orthorhombic Au3NiCoInSr4 in Pmmm, No. 47 was studied in ML-r2SCAN meta-GGA, where its ρλ product along the least favorable axis equals 59 ×10⁻¹⁶ Ω m². Ti2TaN2 in P4/nmm was studied in ML-r2SCAN meta-GGA, where its ρλ product along the least favorable axis equals 17.5 ×10⁻¹⁶ Ω m². Within ML-r2SCAN meta-GGA, tetragonal Y2LaO2 in P4/mbm, No. 127 is found to have a ρλ product along the least favorable axis of 35.8 ×10⁻¹⁶ Ω m². monoclinic Ir5Cu in P2/m, No. 10 was studied in ML-r2SCAN meta-GGA, where its ρλ product along the least favorable axis equals 9.7 ×10⁻¹⁶ Ω m². tetragonal LaGa2Pd4Zr in P4/mmm, No. 123 was studied in ML-r2SCAN meta-GGA, where its ρλ product along the least favorable axis equals 21.2 ×10⁻¹⁶ Ω m². Mo3SiC in C2/c was studied in ML-r2SCAN meta-GGA, where its ρλ product along the least favorable axis equals 20.1 ×10⁻¹⁶ Ω m². Within ML-r2SCAN meta-GGA, orthorhombic Ga7Cu2Pd2 in Imm2, No. 44 is found to have a ρλ product along the least favorable axis of 17.6 ×10⁻¹⁶ Ω m². Within ML-r2SCAN meta-GGA, orthorhombic Al2U5Te2 in Cmce, No. 64 is found to have a ρλ product along the least favorable axis of 68 ×10⁻¹⁶ Ω m². K5Th5Si3Ge3 in Pnma was studied in ML-r2SCAN meta-GGA, where its ρλ product along the least favorable axis equals 303 ×10⁻¹⁶ Ω m². tetragonal Ni2ZrGeSi in I4mm, No. 107 was studied in ML-r2SCAN meta-GGA, where its ρλ product along the least favorable axis equals 14.6 ×10⁻¹⁶ Ω m². Within ML-r2SCAN meta-GGA, trigonal Rh6PtIn2UZr5 in P3m1, No. 156 is found to have a ρλ product along the least favorable axis of 43.4 ×10⁻¹⁶ Ω m². Within ML-r2SCAN meta-GGA, hexagonal ordered TiSb0.5P0.5 in P63/mmc, No. 194 is found to have a ρλ product along the least favorable axis of 38.3 ×10⁻¹⁶ Ω m².